Predictions of a model fitted to DFT for materials that may not exist.

| Formula | Symmetry | Theory | Electron effective mass m* [m0] |
|---|---|---|---|
| TiTeO₄ | P2₁/c, monoclinic | ML-r2SCAN | 1.63 |
| Cs₂ZnTe₂ | Ibam, orthorhombic | ML-r²SCAN, over all directions | 0.76 |
| AgPF6 | I-4 | ML-r²SCAN+rVV10 | 0.66 |
| Tl3Ag3Ta2S8 | C2 | ML-r²SCAN+rVV10 | 1.37 |
| Cs₂Na₄UO₆ | P1̄, triclinic | ML-r2SCAN | 33 |
| K3Na3Sc2Bi4Se6S6 | I4/m | ML-r2SCAN | 0.42 |
| Cr₂GeTeO₈ | Cmmm, orthorhombic | ML-r²SCAN+U | 0.73 |
| C14H20O8 | C2 | ML-r²SCAN+rVV10 | 6.2 |
| CrVTe2O8 | P1 | ML-r²SCAN+rVV10 | 5.7 |
| LiSF₅ | Cc, monoclinic | ML-r2SCAN | 4.0 |
| HgIn(CO₃)₂ | P1̄, triclinic | ML-r2SCAN | 1.69 |
| InNpO₄ | P2₁/c, monoclinic | ML-r2SCAN | 4.8 |
| Gd2ScTlIn2Cl9 | P-1 | ML-r²SCAN+rVV10 | 12.5 |
| KFe₂CoBr₉ | Pnma, orthorhombic | ML-r²SCAN+U+rVV10 | 26.4 |
| SrMgSn2O6 | Pnma | ML-r²SCAN+rVV10 | 0.33 |
| KRbLi2Ga4Br16 | P-1 | ML-r²SCAN+rVV10 | 0.50 |